Estimated by a model fitted to DFT

ML-HSE06 run on HfO2 (space group Pca21), C-on-Hf substitution as a nearest neighbour of the F-on-O substitution finished: defect-pair binding energy for C_Hf(0) + F_O(+1) → C_Hf–F_O(+1) = 0.87 eV
surrogate HSE06 run on zinc-blende BN, As on N's site next to K on B's site finished: Fermi-level-dependent binding energy at mid-gap = 0.91 eV
surrogate HSE06 run on wurtzite AlN, Si_N-V_N pair finished: binding energy (positive if they attract) (Si_N(-1) + v_N(+1) → Si_N–v_N(0)) = 1.28 eV
estimated HSE06 run on HfZrO4 (space group Pc), complex of Ge substituting for Hf and substitutional Ti on the Zr sublattice, an ordered alloy (remark: shallow levels aren't counted) finished: transition level above valence band (+2/+1) = 0.41 eV
ML-HSE06 run on α-Al2O3 (space group R-3c), Zr atom occupying an Al site beside Y in place of one Al atom (remark: shallow levels aren't counted) finished: CBM-referenced depth of ε(+1/0) = 2.15 eV
ML-predicted HSE06 run on diamond cubic Si (space group Fd-3m), extra, interstitial chlorine atom beside bismuth on the silicon site finished: neutral-state association energy = 0.58 eV
surrogate HSE06 run on Si2N2O (space group Cmc21), complex of manganese replacing a silicon atom and substitutional strontium on the silicon sublattice finished: binding energy for Mn_Si(-2) + Sr_Si(-2) → Mn_Si–Sr_Si(-4) = -1.87 eV
ML-HSE06 run on hexagonal GaN, Cd_Ga-Y_Ga pair finished: binding energy of the -1 complex = 0.01 eV
ML-predicted r2SCAN run on InGaAs2, W on interstitial sites in the +4 charge state, ordered zinc-blende finished: migration barrier = 1.37 eV
surrogate HSE06 run on fluorite CeO2, lanthanum replacing a cerium atom next to an extra, interstitial carbon atom finished: energy released by the reaction La_Ce(-1) + C_i(+4) → La_Ce–C_i(+3) = 1.07 eV
ML-predicted HSE06 run on 4H-SiC, Ge replacing a Si atom next to an extra, interstitial Be atom finished: binding energy (positive if they attract) (between neutral defects) = 0.03 eV
ML-predicted r2SCAN run on CdTe (space group F-43m), Ta interstitial [+4], zinc-blende finished: energy barrier for diffusion (excluding formation) = 1.53 eV
ML-HSE06 run on cassiterite (SnO2), Fe in place of one Sn atom beside F at an O site finished: pair binding energy for a Fermi level at the valence band's top = -0.47 eV
ML-estimated HSE06 run on α-quartz SiO2, N_O-V_Si pair finished: binding energy of the complex formed via N_O(-1) + v_Si(-2) → N_O–v_Si(-3) = 1.03 eV
ML-estimated HSE06 run on wurtzite ZnO, single Ti atom replacing Zn directly beside a single Sn atom replacing Zn finished: stabilization energy of the pair in Sn_Zn(+1) + Ti_Zn(+1) + e⁻ → Sn_Zn–Ti_Zn(+1) = 0.16 eV
surrogate HSE06 run on InGaZnO4 (space group P2/m), nearest-neighbor pair of a Ga vacancy and substitutional Hf on the Zn sublattice, an ordered alloy finished: energy gain upon Hf_Zn(+2) + v_Ga(-3) → Hf_Zn–v_Ga(-1) = 2.37 eV
surrogate HSE06 run on monoclinic ZrO2, W_Zr substitutional defect adjacent to Nb at a site normally held by Zr (remark: shallow levels aren't counted) finished: transition level above valence band (+1/0) = 3.78 eV
ML-estimated HSE06 run on anatase TiO2, C_i defect immediately neighbouring F on the O sublattice (remark: shallow levels aren't counted) finished: (+2/+1) level measured from the valence band maximum = 3.33 eV
surrogate HSE06 run on wurtzite BeO, N on O's site next to S on O's site finished: pair binding energy (N_O(+1) + S_O(+1) → N_O–S_O(+2)) = 1.46 eV
estimated HSE06 run on diamond, diffusing Si interstitials with charge -1 finished: migration barrier = 3.91 eV
ML-estimated HSE06 run on β-Ga2O3, nearest-neighbor pair of a Ni atom at an interstitial site and a F interstitial finished: reaction energy gain for F_i(0) + Ni_i(+2) → F_i–Ni_i(+2) = 0.25 eV
estimated HSE06 run on 2H-MoS2, nearest-neighbor pair of interstitial Mn and a K interstitial finished: binding energy, neutral complex from neutral partners = 0.14 eV
ML-r2SCAN run on rock-salt TaC, Au(C) diffusing via V(C) finished: diffusion barrier = 4.09 eV
surrogate HSE06 run on hafnon, HfSiO4, magnesium on the silicon site next to substitutional scandium on the silicon sublattice finished: defect-pair binding energy for Mg_Si(+1) + Sc_Si(+1) → Mg_Si–Sc_Si(+2) = 0.65 eV